In0.1875Al0.8125As/Cd0.3125Mg0.6875S0.0625Se0.9375 on InP(001) was studied in ML-HSE06+SOC (remark: this method failed a lab check), where its conduction band step from In$_{0.1875}$Al$_{0.8125}$As to Cd$_{0.3125}$Mg$_{0.6875}$S$_{0.0625}$Se$_{0.9375}$ equals -0.3 eV. Within ML-HSE06+SOC, the interface of In$_{0.625}$Ga$_{0.375}$As$_{0.625}$Sb$_{0.375}$ with InAs grown on GaSb(001) (remark: this method failed a lab check) is found to have a conduction band step from In$_{0.625}$Ga$_{0.375}$As$_{0.625}$Sb$_{0.375}$ to InAs of -0.2 eV.